Estimated by a model fitted to DFT

At the ML-DFT-r2SCAN level, vanadium migration by the interstitial mechanism in SnO (P4/nmm) (tetragonal, charge +5) shows a migration barrier of 1.19 eV.
According to ML-HSE06, the Sc_W-V_Se pair in bulk 2H-WSe2 has a stabilization energy of the pair in Sc_W(+1) + v_Se(0) → Sc_W–v_Se(+1) of 1.22 eV.